Pd₂Sc (C2/m) by ML-r²SCAN -> modulus of rigidity 42.7 GPa
CsRbIn6Hg15PbS27 (I-4) by ML-r²SCAN -> modulus of rigidity 13.6 GPa
TaCOF7 (C2/m) by ML-r²SCAN -> modulus of rigidity 6.9 GPa
BaFSe₂Y (P4/mmm) by ML-r²SCAN+rVV10 -> modulus of rigidity 33.5 GPa
Co₂Fr₃PbRaSb₃ (Pm) by ML-r²SCAN+rVV10 -> modulus of rigidity 7.9 GPa
GaInMoO₆ (P321) by ML-r²SCAN -> modulus of rigidity 71 GPa
CaCsO₄P (P4̄3m) by ML-r²SCAN -> modulus of rigidity 15.8 GPa
MoNp₂O₁₂Tl₉ (P1̄) by ML-r²SCAN+U -> modulus of rigidity 13.3 GPa
Al₃Co₈Fe₄Ga (P4/mmm) by ML-r²SCAN -> modulus of rigidity 119 GPa
Ca4MnO5 (I4/m) by ML-r²SCAN -> modulus of rigidity 77 GPa
HfO₁₂SnZr₄ (P2₁) by ML-r²SCAN -> modulus of rigidity 81 GPa
Zr4VAs5 (I4/m) by ML-r²SCAN -> modulus of rigidity 68 GPa
BaBr₃K (R3̄) by ML-r²SCAN -> modulus of rigidity 4.59 GPa
CN₃Sc₄ (P4/mmm) by ML-PBEsol -> modulus of rigidity 138 GPa
BiHg₂La (P4/mmm) by ML-PBEsol -> modulus of rigidity 22.9 GPa
CoNi₂Sc₄ (R3̄m) by ML-r²SCAN -> modulus of rigidity 44.2 GPa